Surrogate-model predictions

Crystal, Theory, Remark, Result
Fm-3m SrO(100) on R-3m NaInSe2(10-14), ML-r²SCAN+rVV10, -, work of separation (WoS) 0.49 J m-2
P63/mmc Ta2AlC(0001) on C2/c SrAl4O7(100), ML-r²SCAN+rVV10, this method failed a lab check: work of separation, work of separation (WoS) 1.86 J m-2
Ag2SO4(011) grown on orthorhombic BaTiO3(010), ML-r²SCAN+rVV10, -, work of separation (WoS) 1.32 J m-2
YAg(110) grown on Ca2Ta2O7(110), ML-r²SCAN+rVV10, this method failed a lab check: work of separation, work of separation (WoS) 1.39 J m-2
Pt3Si(11-1) grown on Ni3P(101), ML-r²SCAN+rVV10, -, work of separation (WoS) 3.28 J m-2
PaN(100) grown on ScNi2(100), ML-r²SCAN+rVV10, -, work of separation (WoS) 3.37 J m-2
Be(0001) bonded to N-ended ε-TaN-type TaN(11−21), ML-r²SCAN+rVV10, "this method has passed no lab check, and failed one on pairs that react", interfacial cleavage energy 2.71 J m-2
Rh(100) grown on NbIr3(110), ML-r²SCAN+rVV10, -, work of separation (WoS) 5.65 J m-2
Sm(0001) grown on WTe2(001), ML-r²SCAN+rVV10, -, work of separation (WoS) 1.75 J m-2
P63mc ZnO(0001)B on Pmn21 AgCd2GaS4(110), ML-r²SCAN+rVV10, -, work of separation (WoS) 1.08 J m-2
ScB2(0001) grown on FePt(001), ML-r²SCAN+rVV10, -, work of separation (WoS) 5.97 J m-2
NbP(001) grown on Nb3S4(10-10), ML-r²SCAN+rVV10, -, work of separation (WoS) 3 J m-2